Predictions of a model fitted to DFT for real and hypothetical materials (not simulated directly)

Ti on GaP(110); ML-DFT (r2SCAN); interface energy: -1.65 J/m²
Mg2La on N-terminated diamond(001); ML-DFT (r2SCAN); interface energy: 1.41 J/m²
YPb2 on Si(001), with segregated Ti; ML-DFT (r2SCAN); interface energy: 0.39 J/m²
Lu5Si3 on O-terminated diamond(110); ML-DFT (r2SCAN); interface energy: -3.94 J/m²
YNi on Si(001), with C segregated at the interface; ML-DFT (r2SCAN); interface energy: -0.58 J/m²
Ta2Se on diamond(110); ML-DFT (r2SCAN); interface energy: 3.71 J/m²
ZrNi on AlGaAs2(001); ML-DFT (r2SCAN); interface energy: -0.01 J/m²
CuTe on Si(001), with Zr segregated at the interface; ML-DFT (r2SCAN); interface energy: 0.39 J/m²